ML estimates for real and hypothetical materials.

an ML model of the study of adsorption in HSE06+D4 (starting from r²SCAN's structures) predicts that a (001) slab of intermetallic LaZrNi₂ (Pnma) has an adsorption energy of H by HSE06+D4 of -0.92 eV.
ML-RPBE predicts that the (001) surface of Zr2TcAl (P4/mmm) has an adsorption energy of Cl by RPBE of -2.16 eV.
ML-RPBE gives a (311) slab of Bi₂CLa₆ (Fm-3m) an adsorption energy of N by RPBE of -2.42 eV.
ML-RPBE gives a (010) slab of intermetallic Li₅CuAl₂ (Pbam) an adsorption energy of O by RPBE of -2.20 eV.